Rough figures, taken from calculations and perturbed at random.

The metastable transition level ε(0/-1) measured down from the CBM for a missing Ga atom adjacent to substitutional Sn on the In site in InGaZnO4 (P2/m, No. 10, an ordered alloy), according to approximate DFT-HSE06, is about 1.31 eV.
We consider Cl on Te's site next to a vacancy of Zn in ZnTe (F-43m), for which the approximate DFT-HSE06 Eb (positive = bound) for neutral defects is 2.52 eV.
At the approximate DFT-r2SCAN level, the unrelaxed W_sep for the interface between crystalline MgTa and amorphous Al2O3 (remark: a learned potential made the glass) is about 2.8 J m⁻².
Within the approximate r2SCAN+rVV10 with HSE06 band edges approximation, the ΔEv (BiBrTe relative to PbI2) for PbI2 on BiBrTe (remark: this method failed a lab check: barrier for holes) takes the value about 0.78 eV.
Method: approximate DFT-HSE06; property: highest saddle-point energy for solute jumps; structure: the Sc–vacancy pair moving on the In sublattice in bixbyite In2O3 (q=-3); value: 2.22 eV.
The approximate DFT-r2SCAN value of the minimum energy found with respect to the nearest pair for charge -1 and defect–defect distance 3.61 Å for substitutional P on the C site adjacent to substitutional Be on the Si site in 4H-SiC is about 0.9 eV.
System: S on As's site next to Se on As's site in zinc-blende GaAs (F-43m) (remark: the host may rearrange around S_As–Se_As(0)); functional: approximate DFT-HSE06; Eb (positive = bound) for neutral defects: -0.24 eV.
In the approximate DFT-HSE06 description of substitutional Lu on the Hf site adjacent to substitutional La on the Hf site in m-HfO2 (remark: the host may rearrange around La_Hf–Lu_Hf(0)), the transition level ε(0/-2) measured from the VBM is about 0.47 eV.
Note that the approximate HSE06 + SOC ΔEc (Hg0.625Mg0.375S0.75Se0.25 relative to MgS0.625Te0.375) for MgS1−xTex (x = 0.375)/Hg0.625Mg0.375S0.75Se0.25 on a (001) InP substrate is -1.70 eV.
Method: approximate DFT-r2SCAN; property: vacancy–solute binding energy (positive values indicate attraction); structure: the Al–vacancy pair moving on the Ta sublattice in bcc Ta; value: about 0.36 eV.
Entry for Sc on Ti's site next to Sc on Ti's site in tetragonal SrTiO3 (I4/mcm) (remark: sensitive to the host's soft mode; the perfect host can distort, which the reference lacks): approximate DFT-HSE06 Eb (positive = bound) for Fermi level at the host's own trapped hole's level = 0.06 eV.
